Estimates, from a fitted model

For each compound: ML-estimated average volume per atom [Å³]; ML-estimated bulk modulus B [gigapascals]
Eu5Ba0.2Sr1.8Sb5O | 32 43.6
NaAgS2 (P6_3/mmc) | 21 30.9
LaB2C | 12.8 142
K3FeMo4O15 | 16.2 38.0
CsYb3ZrCu | 37 17.9
Cs3Te3P | 45 11.2
Rb2WCl4O4 (P-1) | 23 13.7
K2Sr3P4O14 | 14.9 52
Ba2TiO3F2 | 16.1 73
CuK6C3N4O4 | 18.1 26.6
CuH6C2F | 9.2 15.4
Ag3PSe3 | 23 30.0
SmAg2Sb | 23 72
SrSbPt | 26 69
Na2CaSnPd2O7F2 | 12.2 93
CsVBP2HO9 | 13.0 44.1
Y4S3N2 | 21 79
CsMoCrO6 | 18.0 26.6
Br8Cd3Rb2 | 33 15.0
La0.6Eu0.4I3 | 41 18.6
Ba2Mg6NiO9 | 12.3 111
Li4CuMo3O12 | 12.3 62
AgHg2SbO4 | 16.5 46.6
ZnH4Br2O8 (P2_1/c) | 11.7 30.5
TeBiF5 | 16.8 28.7
KH8BrO2F4 | 11.5 16.8
Pd(BrO3)2 (Pbca) | 15.0 19.9
SiY3CuO7 | 12.5 140
KVZnH12O10 | 9.6 28.4
LaPCl | 24 58
BaCu2Fe(PO4)3 (Imma) | 12.3 87
Ba0.188Sr0.752Mn0.81Te1.17O6 | 13.5 92